Estimated by a model fitted to DFT

ML-DFT-HSE06 run on diamond-cubic germanium, tellurium-germanium pair (Te_Ge–Ge_i) (remark: shallow levels aren't counted) finished: transition level below conduction band (+1/0) = 0.1 eV
ML-DFT-HSE06 run on monoclinic zirconia [#14], barium-yttrium pair (Ba_Zr–Y_Zr) (remark: shallow levels aren't counted) finished: transition level below conduction band (-1/-3) = 3.34 eV
ML-predicted DFT-HSE06 run on β-silicon nitride [#176], tellurium-vacancy pair (Te_N–V_Si) (remark: shallow levels aren't counted) finished: transition level below conduction band (0/-1) = 3.5 eV
estimated DFT-HSE06 run on w-aluminum nitride, selenium-hydrogen pair (Se_N–H_i) (remark: shallow levels aren't counted) finished: transition level below conduction band (+2/0) = 2.99 eV